Estimated by a model fitted to DFT

{"compound": "film of hexagonal Co(0001) on cubic Na3OCl(100)", "method": "surrogate r2SCAN+rVV10", "remark": "this method failed a lab check: work of separation", "work of separation [J/m²]": 0.99}
{"compound": "film of hexagonal Lu(10-10) on cubic Au(110)", "method": "surrogate r2SCAN+rVV10", "work of separation [J/m²]": 4.07}
{"compound": "film of cubic NdZn(100) on orthorhombic HfGeTe4(010)", "method": "surrogate r2SCAN+rVV10", "remark": "this method failed a lab check: work of separation", "work of separation [J/m²]": 1.64}
{"compound": "film of hexagonal Ti3Al(10-10) on cubic Al(100)", "method": "surrogate r2SCAN+rVV10", "work of separation [J/m²]": 3.54}
{"compound": "film of monoclinic TaSb2(001) on orthorhombic Sr2SnS4(010)", "method": "surrogate r2SCAN+rVV10", "remark": "this method failed a lab check: work of separation", "work of separation [J/m²]": 1.54}
{"compound": "film of orthorhombic IrGe(011) on cubic TiN(100)", "method": "surrogate r2SCAN+rVV10", "work of separation [J/m²]": 1.63}
{"compound": "film of tetragonal Sr2Nb5O9(001) on cubic ScPd3(100)", "method": "surrogate r2SCAN+rVV10", "work of separation [J/m²]": 2.19}
{"compound": "P63/mmc Be(0001) on I4/mmm In(110)", "method": "surrogate r2SCAN+rVV10", "work of separation [J/m²]": 1.43}
{"compound": "P63/mmc Ti(10-11) on Fm-3m Au(111)", "method": "surrogate r2SCAN+rVV10", "work of separation [J/m²]": 4.21}
{"compound": "R-3m B13C2(0001) on Fddd TiGe2(010)", "method": "surrogate r2SCAN+rVV10", "work of separation [J/m²]": 2.7}
{"compound": "film of trigonal Ni2In3(0001) on cubic LuS(100)", "method": "surrogate r2SCAN+rVV10", "work of separation [J/m²]": 1.51}
{"compound": "Im-3m Nb(110) on Fd-3m YIr2(110)", "method": "surrogate r2SCAN+rVV10", "work of separation [J/m²]": 4.75}
{"compound": "Pm-3m TiRe(111) on I4/mcm Ir3Si(001)", "method": "surrogate r2SCAN+rVV10", "work of separation [J/m²]": 5.75}
{"compound": "film of tetragonal MoO2(101) on tetragonal AgInSe2(101)", "method": "surrogate r2SCAN+rVV10", "remark": "this method failed a lab check: work of separation", "work of separation [J/m²]": 1.02}
{"compound": "film of monoclinic Cu2GeSe3(010) on cubic Si(100)", "method": "surrogate r2SCAN+rVV10", "work of separation [J/m²]": 1.69}
{"compound": "film of hexagonal Co(10-10) on tetragonal NbTe4(111)", "method": "surrogate r2SCAN+rVV10", "work of separation [J/m²]": 1.93}
{"compound": "Fm-3m Cu(111) on Pnma PtGe(011)", "method": "surrogate r2SCAN+rVV10", "work of separation [J/m²]": 2.37}
{"compound": "P-3m1 Sb2Te(0001) on P4/mmm CoPt(001)", "method": "surrogate r2SCAN+rVV10", "work of separation [J/m²]": 2.32}
{"compound": "P4/mbm Mo3B2(100) on C2/c GdNbO4(110)", "method": "surrogate r2SCAN+rVV10", "remark": "this method failed a lab check: work of separation", "work of separation [J/m²]": 1.76}
{"compound": "film of hexagonal Hf(10-11) on orthorhombic Ca2SnO4(010)", "method": "surrogate r2SCAN+rVV10", "remark": "this method failed a lab check: work of separation", "work of separation [J/m²]": 5.21}
{"compound": "film of cubic TmIn3(100) on hexagonal Tb(0001)", "method": "surrogate r2SCAN+rVV10", "work of separation [J/m²]": 2.46}
{"compound": "I4/mmm In(110) on P-3m1 Sc2C(0001)", "method": "surrogate r2SCAN+rVV10", "work of separation [J/m²]": 2.34}
{"compound": "Fddd Ag2SO4(001) on P63/mmc K3Sb(0001)", "method": "surrogate r2SCAN+rVV10", "work of separation [J/m²]": 1.26}
{"compound": "I4/mmm VNi3(001) on P63/mmc TaS2(0001)", "method": "surrogate r2SCAN+rVV10", "work of separation [J/m²]": 2.41}
{"compound": "film of tetragonal MnGa(001) on hexagonal WSe2(0001)", "method": "surrogate r2SCAN+rVV10", "remark": "this method failed a lab check: work of separation", "work of separation [J/m²]": 1.01}
{"compound": "film of cubic BAs(110) on SnSe(100) (Pnma)", "method": "surrogate r2SCAN+rVV10", "work of separation [J/m²]": 0.4}
{"compound": "film of cubic Bi2Ru2O7(111) on cubic Nb3Ge(111)", "method": "surrogate r2SCAN+rVV10", "work of separation [J/m²]": 3.7}
{"compound": "film of orthorhombic LiC(101) on trigonal Rb2PtC2(10-10)", "method": "surrogate r2SCAN+rVV10", "work of separation [J/m²]": 0.32}
{"compound": "film of cubic MgAu(110) on cubic YB12(111)", "method": "surrogate r2SCAN+rVV10", "work of separation [J/m²]": 2.69}
{"compound": "film of cubic SmRh(110) on hexagonal Re(10-11)", "method": "surrogate r2SCAN+rVV10", "work of separation [J/m²]": 3.89}
{"compound": "film of tetragonal Sn(101) on cubic ThSe(100)", "method": "surrogate r2SCAN+rVV10", "work of separation [J/m²]": 1.47}
{"compound": "P21/m Ta2Se3(10-1) on P-6m2 ZrTe(10-10)", "method": "surrogate r2SCAN+rVV10", "work of separation [J/m²]": 0.31}